Machine-learning estimates.

[ML-r2SCAN+rVV10] AgCu2PS4 (space group Pmn21), temperature: 300: mean lattice thermal conductivity with one isotope of each element at 300 K by the Boltzmann equation in r2SCAN = 1.2 W/(m K)
[ML-DFT (r2SCAN)] CdSi7P2 (space group P1): mean lattice thermal conductivity with one isotope of each element at 300 K by the Boltzmann equation in r2SCAN = 11 W/(m K)
[ML-DFT (r2SCAN)] Si9O3N10 (space group P21/m): mean lattice thermal conductivity with one isotope of each element at 300 K by the Boltzmann equation in r2SCAN = 63 W/(m K)
[ML-DFT (r2SCAN)] EuTmGeO5 (space group P-3m1), 300 K: isotopically pure lattice thermal conductivity = 5 W/(m K)
[ML-DFT (r2SCAN)] CaLu2O4 (space group Pnma), 300 K: isotopically pure lattice thermal conductivity = 3 W/(m K)
[ML-r2SCAN+rVV10] Cs2CdGeS4 (space group Pca21), temperature: 300: mean lattice thermal conductivity with one isotope of each element at 300 K by the Boltzmann equation in r2SCAN = 0.5 W/(m K)
[ML-DFT (r2SCAN)] Mg3Se2S (space group Cc): mean lattice thermal conductivity with one isotope of each element at 300 K by the Boltzmann equation in r2SCAN = 14 W/(m K)
[ML-DFT (r2SCAN)] C17H14O5S (space group P-1), 300 K: isotopically pure lattice thermal conductivity = 1.5 W/(m K)
[ML-r2SCAN+rVV10] KCu2PSe4 (space group P3121), temperature: 300: mean lattice thermal conductivity with one isotope of each element at 300 K by the Boltzmann equation in r2SCAN = 0.7 W/(m K)
[ML-r2SCAN+rVV10] K2NaLiTh2S6 (space group P-1), 300 K: isotopically pure lattice thermal conductivity = 1.4 W/(m K)
[ML-DFT (r2SCAN)] TiGeO4 (space group Cmmm): mean lattice thermal conductivity with one isotope of each element at 300 K by the Boltzmann equation in r2SCAN = 19 W/(m K)
[ML-DFT (r2SCAN)] PdNiWO6 (space group P42nm), 300 K: isotopically pure lattice thermal conductivity = 14 W/(m K)
[ML-DFT (r2SCAN)] CaBi2O5 (space group Pbca), 300 K: isotopically pure lattice thermal conductivity = 1.8 W/(m K)
[ML-r2SCAN+rVV10] KNdS2 (space group R-3m), at 300 K: isotopically pure lattice thermal conductivity = 5 W/(m K)
[ML-DFT (r2SCAN)] NdInWO6 (space group P-31c), 300 K: isotopically pure lattice thermal conductivity = 4 W/(m K)
[ML-r2SCAN+rVV10] AgHg2AlTe4 (space group I-42m), 300 K: isotopically pure lattice thermal conductivity = 0.5 W/(m K)